# Neural-network predictions for possibly hypothetical materials (not first-principles results)

Crystal  Symmetry  Method  Remark  Result
amorphous Te0.65Ge0.2Si0.15  -  ML-r²SCAN+rVV10  a learned potential made the glass  Young's modulus 19.9 GPa
(021)-oriented Hf6C5 surface  C2/m  ML-DFT (PBEsol)  -  work function 3.48 eV
(110)-oriented YSbO4 surface  Pna21  ML-r²SCAN+rVV10  -  ionization potential 6.18 eV
largely disordered HfPt/amorphous ZrO2 interface, with 7 interfacial O atoms per nm²  -  ML-r2SCAN meta-GGA  a learned potential made the glass; this method failed a lab check  effective work function 3.77 eV